Surrogate-model predictions

{"formula": "B-type pentoxide-structured Ta2O5(111)/Na(110) interface", "xc": "ML-predicted r2SCAN+rVV10", "remark": "this method failed a lab check: a work of adhesion's change between two substrates", "W_sep [J/m^2]": 1}
{"formula": "Ir2P(110)/Cu(111)", "xc": "ML-predicted r2SCAN+rVV10", "W_sep [J/m^2]": 3.23}